A fitted model's guesses for possibly hypothetical materials (not first-principles results).

Sr5Cd12In19Hg2 [P21]; ML-r²SCAN; ωp,min: 2.4 eV
Sc2Al2Cu3 [C2/m]; ML-r²SCAN; ωp,min: 3.1 eV
La8Se [P-62m]; ML-r²SCAN; ωp,min: 2.0 eV
NbRh4Ga5 [P-31m]; ML-r²SCAN; ωp,min: 3.6 eV
Zr6Sc4GaPd3 [R-3]; ML-r²SCAN; ωp,min: 1.6 eV
HfCdNbRh [P4mm]; ML-r²SCAN; ωp,min: 3.0 eV
SrMg2Nb2As2 [R-3m]; ML-r²SCAN; ωp,min: 1.3 eV
Sc2Hf3In3 [Pmmm]; ML-r²SCAN; ωp,min: 2.5 eV
Ca2Ga5Ni [Pbam]; ML-r²SCAN; ωp,min: 3.5 eV
La2Ag4Ga3Pt [P-4m2]; ML-r²SCAN; ωp,min: 3.3 eV
NbRh3As2 [R3m]; ML-r²SCAN; ωp,min: 2.3 eV
Sr2La21Sb3PtPb9 [P4mm]; ML-r²SCAN; ωp,min: 0.9 eV
Y4Ru2PdCu [R-3m]; ML-r²SCAN; ωp,min: 4.4 eV
Zr4ZnGeN2 [P-6m2]; ML-r²SCAN; ωp,min: 2.4 eV
SnPtInGa [Cmc21]; ML-r²SCAN; ωp,min: 4.1 eV
Sc2RuAg3 [P4/mmm]; ML-r²SCAN; ωp,min: 4.0 eV
NbV2Se2S4 [P3m1]; ML-r2SCAN+rVV10; ωp,min: 0.2 eV
Pd7GaSb2P2 [I4/mmm]; ML-r²SCAN; ωp,min: 2.3 eV
Ni2Pt14RhW [P4/mmm]; ML-r²SCAN; ωp,min: 3.3 eV
La2PtAl6 [P-3m1]; ML-r²SCAN; ωp,min: 3.3 eV
Ca3SbO6 [P21/c]; ML-r²SCAN; ωp,min: 0.4 eV
NaIrSi [P4/nmm]; ML-r2SCAN+rVV10; ωp,min: 1.4 eV
Pt3Fe8Si [R3m]; ML-r²SCAN; ωp,min: 3.8 eV
Y8Mg [I4/mmm]; ML-r²SCAN; ωp,min: 1.6 eV
Pd5AlGe [P4/mmm]; ML-r²SCAN; ωp,min: 5.0 eV
Y3Mg3Al2Au [P-62m]; ML-r²SCAN; ωp,min: 1.9 eV
Ba6NiZn [P-31c]; ML-r²SCAN; ωp,min: 1.3 eV
Zr8Al2AgSb4Pt8 [R3m]; ML-r²SCAN; ωp,min: 1.0 eV
Ti2RhPd [Amm2]; ML-r²SCAN; ωp,min: 2.9 eV
Cu8Ge [I4/mmm]; ML-r²SCAN; ωp,min: 7.0 eV
NdCoSi3 [I4mm]; ML-r²SCAN; ωp,min: 3.5 eV
TbNi2B2C [I4/mmm]; ML-r²SCAN; ωp,min: 4.5 eV